Machine-learning estimates, not calculations

At the surrogate r2SCAN+rVV10 level, the interface between Ta(110) and ZrO$_{2}$(111) (baddeleyite type) (remark: this method failed a lab check: a work of adhesion's change between two substrates) shows a work of separation of 2.3 J/m². At the surrogate r2SCAN+rVV10 level, hexagonal Mg$_{3}$BN$_{3}$(10-10)/trigonal MgI$_{2}$(0001) shows a work of separation of 0.3 J/m².